Rough figures, taken from calculations and perturbed at random

Calculations on Ga replacing an Al atom paired with a V_Al vacancy in w-AlN with approximate HSE06 (remark: Ga_Al–v_Al can rearrange into a lower defect; v_Al can rearrange into a lower defect) yield a binding energy (attraction positive) for Ga_Al(0) + v_Al(0) → Ga_Al–v_Al(0) of -0.58 eV.